Estimated by a model fitted to DFT

surrogate r2SCAN+rVV10 predicts that a Re(0001)/CaMoO₄(112) stack (remark: this method failed a lab check: work of separation) has an interface separation energy of 1.26 J m⁻².
surrogate r2SCAN+rVV10 predicts that Im-3m Nb(100) on R-3 Mo3Te4(10-11) has an interface separation energy of 2.34 J m⁻².
surrogate r2SCAN+rVV10 predicts that a V₃B₄(001)/V₂C(111) stack has an interface separation energy of 5.02 J m⁻².
surrogate r2SCAN+rVV10 predicts that a TiRu(100)/Sr₃As₄(010) stack (remark: this method failed a lab check: work of separation) has an interface separation energy of 3.01 J m⁻².